# A fitted model's guesses for possibly hypothetical materials

1. a-Sb23Ge6Se71: ML-r²SCAN (remark: a learned potential made the glass) ε(0) 18.2